Machine-learning estimates, not calculations

formula  theory  interface separation energy [J m⁻²]
film of monoclinic CuAl(11-2) on B2 YbIn(110)  surrogate r²SCAN+rVV10  2.1